# Approximate values from a learned model for real and hypothetical materials

tungsten iron carbide (W3Fe20C6) [R-3m, no. 166] | ML-r²SCAN | bulk modulus 209 GPa
La-Zn-In-Au compound La3Zn30In2Au [P-6, no. 174] | ML-r²SCAN | bulk modulus 86 GPa